Surrogate-model predictions

Calculations on interstitial Ti atoms in the +4 charge state in ZnTe (F-43m) (zinc-blende) with estimated r2SCAN yield an energy barrier for diffusion (excluding formation) of 1.59 eV.
Calculations on interstitial B [+3] in GeO2 (P3121) (α-quartz) with ML-estimated r2SCAN yield a kinetic barrier to long-range diffusion of 0.82 eV.